Estimated by a model fitted to DFT

* GaN, Ca-Te pair (Ca_Ga–Te_N): estimated HSE (remark: shallow levels aren't counted) transition level above valence band (+1/0) 0.93 eV
* 3C-SiC [F-43m], Cl on C's site next to interstitial Li: estimated HSE (remark: shallow levels aren't counted) transition level above valence band (+3/+2) 1.03 eV
* cubic In₂O₃, Li-vacancy pair (Li_In–V_In): ML-estimated HSE (remark: shallow levels aren't counted) transition level above valence band (0/-1) 1.42 eV
* CaF2 [Fm-3m], O on F's site next to Sb on Ca's site: ML-estimated HSE (remark: shallow levels aren't counted) transition level above valence band (0/-2) 7.27 eV